These calculated values have been blurred a little, so none is exact

Formula & Space group & Case & Theory & Remark & Result \\
\hline
monoclinic HfO2 & P21/c & Ca on Hf's site next to Sr on Hf's site & approximate HSE06 & the host may rearrange around Ca_Hf–Sr_Hf(-1); the host may rearrange around Ca_Hf–Sr_Hf(-2) & (1−/2−) defect level above the top of the valence band 1.03 eV \\
β-SiC & - & C$_\text{Si}$–C$_\text{Si}$ & approximate HSE06 & - & (1+/0) defect level above the top of the valence band 0.45 eV \\